Machine-learning estimates, not calculations

ML-predicted hybrid DFT (HSE06) run on α-quartz silica, As_Si-Sr_Si (remark: shallow levels aren't counted) finished: trap level E_t − E_v (−/3−) = 6.17 eV
ML-predicted hybrid DFT (HSE06) run on hafnium oxide (HfO2) in Pca21, #29, La_Hf-Na_Hf finished: complex binding energy (Fermi level at the host's own trapped hole's level, positive means attraction) = 0.41 eV
ML-estimated hybrid DFT (HSE06) run on monoclinic zirconia, Ba_Zr-Hf_Zr finished: complex binding energy (E_F at midgap, positive means attraction) = 0.03 eV
ML-predicted hybrid DFT (HSE06) run on beta-Si3N4 in P63/m, K on Si's site next to Zr on Si's site (remark: shallow levels aren't counted) finished: trap level E_t − E_v (2−/3−) = 2.77 eV
ML-predicted hybrid DFT (HSE06) run on diamond (carbon), H_i-N_i finished: complex binding energy (neutral defects, positive means attraction) = 3.65 eV
ML-estimated DFT (r2SCAN) run on nickel disilicide (NiSi2) in Fm-3m, #225, vacancy-mediated oxygen diffusion on the nickel sublattice, fluorite-type finished: migration barrier = 2.65 eV
ML-hybrid DFT (HSE06) run on θ-Al2O3 in C2/m, Cl on O's site next to interstitial Mn finished: complex binding energy ((Cl_O-Mn_i)^• formed from Cl_O^• + Mn_i^×, positive means attraction) = 0.19 eV
estimated hybrid DFT (HSE06) run on diamond cubic silicon, N_i-Na_i (remark: shallow levels aren't counted) finished: trap level E_t − E_v (+/0) = 0.26 eV
surrogate hybrid DFT (HSE06) run on wurtzite gallium nitride in P63mc, #186, La_Ga-V_Ga finished: complex binding energy (E_F at the CBM, positive means attraction) = 0.88 eV
estimated DFT (r2SCAN) run on SnO2 in P42/mnm, N migration by the interstitial mechanism, rutile, charge +2 finished: migration barrier = 1.07 eV
estimated hybrid DFT (HSE06) run on zinc oxide (ZnO) in P63mc, #186, migration of the lutetium interstitial, wurtzite, 3+ charge state finished: migration barrier = 1.14 eV
ML-hybrid DFT (HSE06) run on zinc-blende ZnS in F-43m, Ag on Zn's site next to C on S's site finished: complex binding energy (neutral defects, positive means attraction) = 0.95 eV
ML-estimated hybrid DFT (HSE06) run on zinc-blende AlAs in F-43m, B on Al's site next to P on As's site finished: complex binding energy (E_F at midgap, positive means attraction) = -0.05 eV
ML-estimated DFT (r2SCAN) run on silicon carbide (SiC) in P63mc, #186, vacancy-mediated cobalt diffusion on the carbon sublattice, 4H, 1+ charge state finished: migration barrier = 5 eV
estimated hybrid DFT (HSE06) run on ZB gallium arsenide, B_Ga-Ti_Ga finished: complex binding energy (E_F at the CBM, positive means attraction) = 0.04 eV
surrogate hybrid DFT (HSE06) run on gallium antimonide (GaSb) in F-43m, #216, migration of the titanium interstitial, zinc-blende, 1+ charge state finished: migration barrier = 1.39 eV
ML-estimated hybrid DFT (HSE06) run on beta-gallium oxide in C2/m, #12, V_Ga-O_i (remark: shallow levels aren't counted) finished: trap level E_t − E_v (+/0) = 1.58 eV
ML-predicted DFT (r2SCAN) run on titanium carbide (TiC) in Fm-3m, #225, vacancy-mediated copper diffusion on the carbon sublattice, rock-salt finished: migration barrier = 4.56 eV
surrogate hybrid DFT (HSE06) run on rock-salt magnesium oxide, N_i-Ni_i finished: complex binding energy (neutral defects, positive means attraction) = 2.22 eV
ML-hybrid DFT (HSE06) run on 2H-MoS2 in P63/mmc, F on S's site next to Re on Mo's site finished: complex binding energy ((F_S-Re_Mo)^• formed from F_S^× + Re_Mo^•, positive means attraction) = -0.08 eV
ML-predicted hybrid DFT (HSE06) run on zinc-blende indium phosphide in F-43m, #216, P_In-Cu_i (remark: shallow levels aren't counted) finished: trap level E_t − E_v (3+/+) = 0.39 eV
estimated hybrid DFT (HSE06) run on rutile titanium dioxide in P42/mnm, #136, Hf_Ti-S_O (remark: shallow levels aren't counted) finished: trap depth E_c − E_t (6+/4+) = 2.21 eV
ML-estimated hybrid DFT (HSE06) run on cubic zinc selenide, La_Zn-N_Se finished: complex binding energy (neutral defects, positive means attraction) = 3.24 eV
ML-hybrid DFT (HSE06) run on CuAu-I ordered In0.5Ga0.5As in P-4m2, #115, Ta_Ga-Zr_Ga, chemically ordered alloy finished: complex binding energy (E_F at the CBM, positive means attraction) = 0.13 eV
ML-estimated hybrid DFT (HSE06) run on IGZO (InGaZnO4) in P2/m, #10, P_O-Ti_Zn, chemically ordered alloy finished: complex binding energy ((P_O-Ti_Zn)^••• formed from P_O^• + Ti_Zn^••, positive means attraction) = -0.44 eV
ML-hybrid DFT (HSE06) run on 2H-tungsten diselenide, Al_W-Al_W finished: complex binding energy ((Al_W-Al_W)′ formed from Al_W′ + Al_W^×, positive means attraction) = 0.53 eV
ML-predicted DFT (r2SCAN) run on gallium phosphide (GaP) in F-43m, #216, migration of the hafnium interstitial, zinc-blende, 4+ charge state finished: migration barrier = 2.34 eV
ML-DFT (r2SCAN) run on indium oxide (In2O3) in Ia-3, #206, migration of the aluminum interstitial, bixbyite, 1+ charge state finished: migration barrier = 1.55 eV
estimated hybrid DFT (HSE06) run on cubic Y2O3 in Ia-3, C on Y's site next to Si on O's site finished: complex binding energy ((C_Y-Si_O)^••••••• formed from C_Y^• + Si_O^••••••, positive means attraction) = 1.72 eV
ML-hybrid DFT (HSE06) run on ceria (CeO2), Al_Ce-Li_i finished: complex binding energy (neutral defects, positive means attraction) = 3.44 eV
ML-DFT (r2SCAN) run on lanthanum oxide (La2O3) in P-3m1, #164, migration of the silver interstitial, hexagonal, 2+ charge state finished: migration barrier = 1 eV
ML-predicted hybrid DFT (HSE06) run on scandium oxide (Sc2O3) in Ia-3, #206, vacancy-mediated chlorine diffusion on the oxygen sublattice, bixbyite, 1+ charge state finished: migration barrier = 3.12 eV